Machine-learning estimates for real and hypothetical materials (not calculations).

Compound  Functional  Remark  Result
a-Y<sub>0.9</sub>Ti<sub>0.1</sub>O<sub>0.94</sub>N<sub>0.4</sub>/InP gate stack  ML-r2SCAN with hybrid band edges  a learned potential made the glass; this method failed a lab check  conduction band offset (Y<sub>0.9</sub>Ti<sub>0.1</sub>O<sub>0.94</sub>N<sub>0.4</sub> relative to InP) 1.85 eV
amorphous Tm0.9Sn0.1O1.55 on monolayer WS2  ML-r2SCAN with hybrid band edges  a learned potential made the glass; this method failed a lab check; 4f levels left out  conduction band offset (Tm<sub>0.9</sub>Sn<sub>0.1</sub>O<sub>1.55</sub> relative to WS<sub>2</sub>) 2.39 eV
a-Zr<sub>0.6</sub>Pr<sub>0.4</sub>O<sub>1.8</sub>/GaP gate stack  ML-r2SCAN with hybrid band edges  a learned potential made the glass; this method failed a lab check; 4f levels left out  conduction band offset (Zr<sub>0.6</sub>Pr<sub>0.4</sub>O<sub>1.8</sub> relative to GaP) 1.19 eV
a-P<sub>0.5</sub>Si<sub>0.5</sub>O<sub>1.64</sub>N<sub>0.41</sub>/InGaAs<sub>2</sub> gate stack  ML-r2SCAN with hybrid band edges  a learned potential made the glass; this method failed a lab check  conduction band offset (P<sub>0.5</sub>Si<sub>0.5</sub>O<sub>1.64</sub>N<sub>0.41</sub> relative to InGaAs<sub>2</sub>) 4.60 eV
a-Sc<sub>0.9</sub>Y<sub>0.1</sub>O<sub>1.5</sub>/monolayer WS<sub>2</sub> gate stack  ML-r2SCAN with hybrid band edges  a learned potential made the glass; this method failed a lab check  conduction band offset (Sc<sub>0.9</sub>Y<sub>0.1</sub>O<sub>1.5</sub> relative to WS<sub>2</sub>) 2.53 eV
a-Si<sub>0.8</sub>Ba<sub>0.2</sub>O<sub>1.8</sub>/3C-SiC gate stack  ML-r2SCAN with hybrid band edges  a learned potential made the glass; this method failed a lab check  conduction band offset (Si<sub>0.8</sub>Ba<sub>0.2</sub>O<sub>1.8</sub> relative to 3C-SiC) 3.35 eV
a-Si<sub>0.9</sub>Ga<sub>0.1</sub>O<sub>1.67</sub>N<sub>0.19</sub>/GaN gate stack  ML-r2SCAN with hybrid band edges  a learned potential made the glass; this method failed a lab check  conduction band offset (Si<sub>0.9</sub>Ga<sub>0.1</sub>O<sub>1.67</sub>N<sub>0.19</sub> relative to GaN) 3.42 eV
a-B<sub>2</sub>O<sub>3</sub>/InAlAs<sub>2</sub> gate stack  ML-r2SCAN with hybrid band edges  a learned potential made the glass; this method failed a lab check  conduction band offset (B<sub>2</sub>O<sub>3</sub> relative to InAlAs<sub>2</sub>) 3.92 eV
amorphous Ta0.9Sc0.1O2.4 on 4H-SiC  ML-r2SCAN with hybrid band edges  a learned potential made the glass; this method failed a lab check  conduction band offset (Ta<sub>0.9</sub>Sc<sub>0.1</sub>O<sub>2.4</sub> relative to 4H-SiC) 0.37 eV
a-Sc<sub>0.7</sub>Ca<sub>0.3</sub>O<sub>1.35</sub>/3C-SiC gate stack  ML-r2SCAN with hybrid band edges  a learned potential made the glass; this method failed a lab check  conduction band offset (Sc<sub>0.7</sub>Ca<sub>0.3</sub>O<sub>1.35</sub> relative to 3C-SiC) 2.76 eV
a-Nb<sub>0.7</sub>Y<sub>0.3</sub>O<sub>2.2</sub>/SiGe gate stack  ML-r2SCAN with hybrid band edges  a learned potential made the glass; this method failed a lab check  conduction band offset (Nb<sub>0.7</sub>Y<sub>0.3</sub>O<sub>2.2</sub> relative to SiGe) 0.77 eV
a-B<sub>2</sub>Sn<sub>2</sub>O<sub>7</sub>/4H-SiC gate stack  ML-r2SCAN with hybrid band edges  a learned potential made the glass; this method failed a lab check  conduction band offset (B<sub>2</sub>Sn<sub>2</sub>O<sub>7</sub> relative to 4H-SiC) -0.72 eV
a-Si<sub>0.9</sub>Tm<sub>0.1</sub>O<sub>1.95</sub>/4H-SiC gate stack  ML-r2SCAN with hybrid band edges  a learned potential made the glass; this method failed a lab check; 4f levels left out  conduction band offset (Si<sub>0.9</sub>Tm<sub>0.1</sub>O<sub>1.95</sub> relative to 4H-SiC) 2.66 eV
amorphous Ta0.8Ti0.2N1.6 on GaN  ML-r2SCAN with hybrid band edges  a learned potential made the glass; this method failed a lab check  conduction band offset (Ta<sub>0.8</sub>Ti<sub>0.2</sub>N<sub>1.6</sub> relative to GaN) 0.21 eV
amorphous P2Si2O9 on 3C-SiC  ML-r2SCAN with hybrid band edges  a learned potential made the glass; this method failed a lab check  conduction band offset (P<sub>2</sub>Si<sub>2</sub>O<sub>9</sub> relative to 3C-SiC) 3.84 eV
a-Hf<sub>2</sub>Y<sub>2</sub>O<sub>7</sub>/Ge gate stack  ML-r2SCAN with hybrid band edges  a learned potential made the glass; this method failed a lab check  conduction band offset (Hf<sub>2</sub>Y<sub>2</sub>O<sub>7</sub> relative to Ge) 2.72 eV
a-Al<sub>0.5</sub>P<sub>0.5</sub>O<sub>1.45</sub>N<sub>0.36</sub>/InP gate stack  ML-r2SCAN with hybrid band edges  a learned potential made the glass; this method failed a lab check  conduction band offset (Al<sub>0.5</sub>P<sub>0.5</sub>O<sub>1.45</sub>N<sub>0.36</sub> relative to InP) 4.04 eV
amorphous Si0.8Be0.2O1.8 on Ge  ML-r2SCAN with hybrid band edges  a learned potential made the glass; this method failed a lab check  conduction band offset (Si<sub>0.8</sub>Be<sub>0.2</sub>O<sub>1.8</sub> relative to Ge) 4.49 eV
a-Zr<sub>0.7</sub>Si<sub>0.3</sub>O<sub>2</sub>/Ge<sub>7</sub>Sn gate stack  ML-r2SCAN with hybrid band edges  a learned potential made the glass; this method failed a lab check  conduction band offset (Zr<sub>0.7</sub>Si<sub>0.3</sub>O<sub>2</sub> relative to Ge<sub>7</sub>Sn) 2.98 eV
a-B<sub>0.7</sub>Sn<sub>0.3</sub>O<sub>1.65</sub>/GaN gate stack  ML-r2SCAN with hybrid band edges  a learned potential made the glass; this method failed a lab check  conduction band offset (B<sub>0.7</sub>Sn<sub>0.3</sub>O<sub>1.65</sub> relative to GaN) 1.21 eV
amorphous ZrO2 on monolayer MoSe2  ML-r2SCAN with hybrid band edges  a learned potential made the glass; this method failed a lab check  conduction band offset (ZrO<sub>2</sub> relative to MoSe<sub>2</sub>) 1.42 eV
a-Ga<sub>0.6</sub>Zr<sub>0.4</sub>O<sub>1.24</sub>N<sub>0.31</sub>/SiGe gate stack  ML-r2SCAN with hybrid band edges  a learned potential made the glass; this method failed a lab check  conduction band offset (Ga<sub>0.6</sub>Zr<sub>0.4</sub>O<sub>1.24</sub>N<sub>0.31</sub> relative to SiGe) 0.83 eV
a-Si<sub>0.9</sub>Ho<sub>0.1</sub>O<sub>1.95</sub>/4H-SiC gate stack  ML-r2SCAN with hybrid band edges  a learned potential made the glass; this method failed a lab check; 4f levels left out  conduction band offset (Si<sub>0.9</sub>Ho<sub>0.1</sub>O<sub>1.95</sub> relative to 4H-SiC) 2.66 eV
a-Sc<sub>0.9</sub>Lu<sub>0.1</sub>O<sub>1.5</sub>/InGaAs<sub>2</sub> gate stack  ML-r2SCAN with hybrid band edges  a learned potential made the glass; this method failed a lab check  conduction band offset (Sc<sub>0.9</sub>Lu<sub>0.1</sub>O<sub>1.5</sub> relative to InGaAs<sub>2</sub>) 2.78 eV